{"formula": "Ir2Si/c-BN(001) metal-semiconductor junction", "xc": "ML-r2SCAN with HSE06 band edges", "remark": "this method failed a lab check", "electron barrier [eV]": 3.4}